Machine-learning estimates, not calculations

Migration of interstitial As in SiC (F-43m) (3C, charge +3) was studied in ML-estimated r2SCAN, where its hopping barrier for long-range diffusion equals 3.56 eV.